Every entry in this file is a machine-learned estimate of what the listed functional would return, not a calculated or measured result. Some random noise has been added.

Going by ML-estimated HSE06, the defect-pair binding energy for an adsorbed Cu atom in the first coordination shell of a single P atom replacing Se in monolayer MoSe2 (remark: all defects neutral) should be 1.9 eV.
The entry for a cluster of two Se and one Be substituted next to a vacancy in Ge records the ML-estimated HSE06 vacancy-dopant cluster binding energy (amount by which the neutral cluster lies below all its isolated neutral parts) as 5.30 eV.
If ML-estimated HSE06 is used for Ge containing the Ta_i defect attached to the vacancy-dopant cluster SnV (remark: all defects neutral), the resulting binding energy of the added interstitial is about 2.9 eV.
For SiGe with the Al_i defect sitting right next to a single Ni atom replacing Ge, the pair dissociation energy (energy needed to split the neutral pair into isolated neutral defects) at the ML-estimated HSE06 level of theory is 2.7 eV.
